Machine-learning estimates, not calculations

surrogate HSE predicts that Mn on Si's site next to interstitial Co in diamond cubic Si (space group Fd-3m) has a binding energy (positive if they attract) (Mn_Si(-1) + Co_i(+1) → Mn_Si–Co_i(0)) of 1.03 eV.